crystal; symmetry; theory; compression modulus [GPa]
Nb2PtBe3; P63/mmc, #194; ML-r²SCAN; 193
HfZrTi2O8; I-4m2; ML-r²SCAN; 208
LiGa2; Cmmm, #65; ML-r²SCAN; 52
Hf7WO16; P1, #1; ML-r²SCAN; 232